Within ML-r2SCAN+rVV10 shifted to the HSE06 gap, Rb4Ce3YTe8 (Pm) is found to have a long-wavelength refractive index of 2.22.

Within ML-DFT (r2SCAN), ThFeNi2 (P4/mmm) is found to have an absolute spin polarisation at the Fermi level of 3.4 %.